Provenance: each value below was estimated by a machine-learned model emulating the named method, and none was calculated or measured. Some random noise has been added.

For a system consisting of an extra Hf atom between lattice sites at the Hf3Si2/Si(001) interface (remark: an idealized interface), the ML-estimated r²SCAN interfacial segregation energy (energy at the preferred interface site, taking the semiconductor interior as zero) is about -2.41 eV.
Evaluating the best-site segregation energy (interface minus semiconductor interior) for the PdGe/Si(111) heterointerface hosting Hf at an interstitial site (remark: an idealized interface) with ML-estimated r²SCAN gives -1.82 eV.
Note on the Nb-O pair (Nb_{i}–O_{i}) in CuAu-type In0.5Ga0.5As (long-range-ordered alloy): binding energy of the complex for neutral defects (> 0 is attractive) with ML-estimated HSE06 is 1.7 eV.
The short answer is that the ML-estimated r2SCAN+rVV10 relaxed work of separation for Mg(0001) on rock salt-type NbC(001) with Cr at a coverage of 1.08 ML between them (remark: this method has passed no lab check, and failed one on pairs that react) is 2.6 J/m².
For Pd(001) bonded to ζ-Fe2N-type W2C(111) with 5.1e14 atoms/cm² of Cl in between (remark: not checked against measurements), ML-estimated r²SCAN gives the interfacial work of separation (both surfaces relaxed, impurity retained by the one that binds it more strongly) as 0.7 J/m².
In the ML-estimated HSE06 description of a defect pair of a Ru substitutional on Si and a Ru substitutional on Si in zinc-blende Si0.5Ge0.5 (atomically ordered alloy), the binding energy (positive if they attract) (between neutral defects) is 0.4 eV.
The ML-estimated r2SCAN+rVV10 value of the relaxed interfacial work of separation for a film of Ta(110) on HfO2(101) (tetragonal zirconia type) with Ti at 4.5 atoms per nm² at the interface (remark: this method failed a lab check: a work of adhesion's change between two substrates) is about 1.8 J/m².
The entry for Cu(001) in contact with WC-terminated ζ-Fe2N-type W2C(110) across an interface containing 3.8 atoms/nm² of F (remark: this method has passed no lab check, and failed one on pairs that react) records the ML-estimated r2SCAN+rVV10 relaxed film-substrate work of separation as about 2.12 J/m².
For the vacancy-dopant cluster binding energy (amount by which the neutral cluster lies below all its isolated neutral parts) for the vacancy-dopant cluster Al3BeV in α-germanium, the ML-estimated HSE06 value is 2.2 eV.
As for a nearest-neighbor Bi_Si–Ta_Si pair in zinc blende Si0.5Ge0.5 (long-range-ordered alloy), the binding energy (neutral pair from neutral constituents, > 0 is attractive) with ML-estimated HSE06 comes out at about 0.8 eV.
As for the Pd2Ge (Fe2P type)/Ge(111) heterointerface hosting substitutional Mg on the Ge site (remark: an idealized interface), the segregation energy (negative when the best interface site is more stable than a site inside the semiconductor) with ML-estimated r²SCAN comes out at -2.11 eV.
The E_bind (neutral defects, energy cost of separating the pair) obtained with ML-estimated HSE06 for N on O's site next to N on O's site in theta-Al2O3 (C2/m) is 0.3 eV.
The best-site segregation energy that ML-estimated r²SCAN assigns to the PdH (relaxed from COD 1539199)/Si(111) interface with substitutional Bi on the Si site (remark: an idealized interface) is about -1.3 eV.
Next is a complex of substitutional As on the N site and a B monovacancy in BN (#216), where ML-estimated HSE06 puts the binding energy (positive if they attract) (between neutral defects) at about 7.1 eV.
